Estimates, from a fitted model

For each compound: ML-estimated bulk modulus [gigapascals]; ML-estimated Debye temperature [K]
MgH₂SeO₅ is 48, 440
praseodymium trihydride is 75, 392
MnAl₀.₉₂Tl₀.₀₈ is 100, 486
Mn₁.₆₇Sn₂.₃₃ [P6₃/mmc, no. 194] is 63, 269
Rb₂Ca(HfO₃)₂ [R3̄m, no. 166] is 100, 364
Tb₀.₀₈Gd₀.₉₂ is 37, 174
CaNi4Sb12 is 80, 263
MgCuO₂ is 130, 574